crystal & space group & method & remark & predicted band gap [eV] \\
\hline
CsBaYWO$_{6}$ & Pbcm, orthorhombic & ML-r²SCAN & - & 2.96 \\
C4H3N3O4Ca & Pca21 & ML-r2SCAN+rVV10 & - & 3.92 \\
LuTi$_{2}$Ga$_{4}$ & Cm, monoclinic & ML-r²SCAN & - & 0.00 \\
C$_{8}$Li$_{9}$N$_{3}$O$_{2}$S$_{2}$ & P-1, triclinic & ML-r2SCAN+rVV10 & - & 2.68 \\
Zr2Al8RuPt & C2 & ML-r²SCAN & - & 0.00 \\
lithium gallium selenide & Pna2$_{1}$, orthorhombic & ML-r²SCAN & - & 2.79 \\
Ce$_{2}$ThSn$_{3}$Cl$_{18}$ & R-3, rhombohedral & ML-r2SCAN+U & - & 0.80 \\
Al$_{3}$HfTe$_{4}$ & P-3m1, trigonal & ML-r²SCAN & - & 0.00 \\
zinc peroxide & C2/m, monoclinic & ML-r2SCAN+U+rVV10 & - & 2.39 \\
Y$_{4}$ErAl$_{6}$Sn$_{2}$Pt$_{9}$ & R3m, rhombohedral & ML-r²SCAN & 4f levels left out & 0.00 \\
Ti$_{2}$Mn$_{2}$ZnCuSn & Fm-3m, cubic & ML-r²SCAN & - & 0.00 \\
HfV6Sn6 & P6/mmm & ML-r²SCAN & - & 0.00 \\
CaZnBi$_{2}$ & I4/mmm, tetragonal & ML-r²SCAN & - & 0.00 \\
scandium molybdate & Pba2, orthorhombic & ML-r2SCANh & - & 4.78 \\
V$_{2}$CoHgAs$_{2}$ & P2$_{1}$/m, monoclinic & ML-r²SCAN & - & 0.00 \\
HfCuSi & Pnma, orthorhombic & ML-r²SCAN & - & 0.00 \\
Ni$_{2}$N$_{7}$ & I4/mmm, tetragonal & ML-r²SCAN & - & 0.00 \\
C$_{7}$H$_{10}$NO$_{6}$P & P-1, triclinic & ML-r2SCAN+rVV10 & - & 3.44 \\
TaAu$_{15}$Sn$_{4}$ & I4/mmm, tetragonal & ML-r²SCAN & - & 0.00 \\
Ti$_{3}$ZnO & Cmcm, orthorhombic & ML-r2SCAN+rVV10 & - & 0.00 \\
Re3Co(SiO4)4 & Pm & ML-r²SCAN & - & 0.06 \\
CaIn6 & P4/nbm & ML-r²SCAN & - & 0.00 \\
Sr$_{2}$La$_{2}$O$_{5}$ & C2/c, monoclinic & ML-r²SCAN & - & 3.91 \\
BaLi$_{2}$PbF$_{8}$ & P2/m, monoclinic & ML-r2SCAN+rVV10 & - & 3.54 \\
Ca$_{23}$Ta$_{8}$Ti$_{9}$O$_{22}$ & Cmmm, orthorhombic & ML-r²SCAN & - & 0.00 \\
LaHf$_{5}$Mn$_{2}$Co$_{6}$B$_{8}$ & Pmmm, orthorhombic & ML-r²SCAN & - & 0.00 \\
Ca$_{2}$Pd$_{5}$Zn$_{4}$ & Fmmm, orthorhombic & ML-r²SCAN & - & 0.00 \\
YTa$_{2}$NbO$_{6}$ & Cm, monoclinic & ML-r²SCAN & - & 1.16 \\
C11H9N3O & P3m1 & ML-r2SCAN+rVV10 & - & 2.90 \\
Mg$_{3}$B$_{7}$O$_{13}$S & I-4c2, tetragonal & ML-r²SCAN & - & 1.09 \\
Sc$_{2}$GeSe$_{2}$ & P4/nmm, tetragonal & ML-r²SCAN & - & 0.00 \\
ordered NbW$_{0.2}$Mo$_{0.8}$ & P4/mmm, tetragonal & ML-r²SCAN & - & 0.00 \\